- P2CO6 (space group Pnnm, orthorhombic), absolute temperature 300 K: ML-r²SCAN+U κ_lat without phonon-isotope scattering 8 W/(m·K)